Estimated by a model fitted to DFT

compound	symmetry	case	functional	remark	result
BeO	P63mc	Ge migration by the interstitial mechanism, wurtzite, charge +4	ML-predicted r2SCAN	-	migration barrier 2.84 eV
4H-SiC	P6₃mc	complex of Ti at the Si position and Ti at the Si position (TiSi–TiSi)	ML-predicted HSE06	shallow levels aren't counted	acceptor ionization energy (0/-1) 2.85 eV
cubic CaF₂	Fm-3m	complex of interstitial H and interstitial Cu (Hᵢ–Cuᵢ)	estimated HSE06	-	binding energy (neutral pair from neutral constituents, > 0 is attractive) 3.6 eV
tetragonal SrTiO₃	-	complex of W at the Ti position and La at the Sr position (WTi–LaSr)	ML-HSE06	-	binding energy (Fermi level at the host's own trapped hole's level, > 0 is attractive) -0.13 eV